- Pd(100) (Fm-3m) contact on MoO3(100) (Pnma): ML-r2SCAN+rVV10 with HSE06 band edges (remark: this method failed a lab check) barrier height ΦBn 0.3 eV